Approximate values: calculated results with some random noise added.

What does approximate r2SCAN with HSE06 band edges give for the electron injection barrier of the TaNi$_{2}$–AlP(110) interface (remark: this method failed its lab check)? about 1.01 eV.
The approximate r2SCAN with HSE06 band edges result for the electron injection barrier of Ni2In on ZnSe(001) (remark: this method failed its lab check) is 1.0 eV.
For ErSb(100) [Fm-3m] on top of HfO$_{2}$(100) [Pca2$_{1}$] (remark: this method failed a lab check: a barrier's change between two metals on one substrate; 4f levels left out), the approximate r2SCAN+rVV10 with HSE06 band edges electron injection barrier is about 1.47 eV.
As for Hf(0001) on La2O3(0001) (A-type sesquioxide structure), the electron injection barrier with approximate r2SCAN+rVV10 with HSE06 band edges comes out at 0.7 eV.
[approximate r2SCAN with hybrid band edges] The ΔE$_{c}$ (insulator relative to the semiconductor) for a-B$_{0.7}$Hf$_{0.3}$ON$_{0.43}$ on a 1L MoS$_{2}$ substrate (remark: a learned potential made the glass; this method failed its lab check) is 3.00 eV.
The electron injection barrier obtained with approximate r2SCAN+rVV10 with HSE06 band edges for NiAl(110)/CaF$_{2}$(110) is 3.34 eV.
The table lists the approximate r2SCAN with HSE06 band edges electron injection barrier for the V$_{3}$Pd–GaN(0001) interface (remark: this method failed its lab check) as about 0.46 eV.
For a system consisting of the Zr$_{3}$Ga$_{2}$–AlP(110) interface (remark: this method failed its lab check), the approximate r2SCAN with HSE06 band edges electron injection barrier is 0.39 eV.
Approximate r2SCAN+rVV10 with HSE06 band edges | CuAl$_{2}$(101) [I4/mcm] on top of BaS(100) [Fm-3m] (remark: this method failed a lab check: a barrier's change between two metals on one substrate) | electron injection barrier | about 0.03 eV
For a system consisting of Yb3Ge5 on 6H-SiC(000-1) (remark: this method failed its lab check), the approximate r2SCAN with HSE06 band edges electron injection barrier is 2.32 eV.
Next is TiSi(001) [Pnma] on top of ZnS(110) [F-43m] (remark: this method failed a lab check: a barrier's change between two metals on one substrate), where approximate r2SCAN+rVV10 with HSE06 band edges puts the electron injection barrier at 1.6 eV.
The approximate r2SCAN with HSE06 band edges electron injection barrier for the PdSi–Si(110) interface, with segregated Au (remark: this method failed its lab check) is 0.38 eV.
The approximate r2SCAN+rVV10 with HSE06 band edges data give the electron injection barrier for V$_{3}$Ge(100) [Pm-3n] on top of GeO$_{2}$(10-11) [P3$_{1}$21] (remark: this method failed a lab check: a barrier's change between two metals on one substrate) as about 0.46 eV.
